Estimates, from a fitted model

# ML-estimated Debye temperature θ_D [kelvins]; ML-estimated bulk modulus [gigapascals]; ML-estimated melting point [kelvin]
KNaCeF5: 325 45 1165
Ir0.5Re0.5: 445 370 3032
MnAlPt2: 267 190 1734
R-3 In0.23Ga0.77AsF6: 247 17 565
Ti5Ge2H2O15: 547 120 1415
Ca0.84Sr0.16Pd3P: 238 120 1464
NiAgSn: 253 110 1055
Mg4Pd7P6: 273 120 1302
Zn2Sb0.95Bi0.05: 195 53 703
SrP1.96Rh2S0.04: 273 80 1588
Co2.508Ni0.132GeTe2: 245 65 1120
LaNi9Ge4 (I4/mcm, No. 140): 343 150 1445
HfMnPd: 259 140 1678
Rb3Sc5S9: 329 52 1749
TiRh2: 362 220 1815
Sm3Fe5O12: 500 160 1825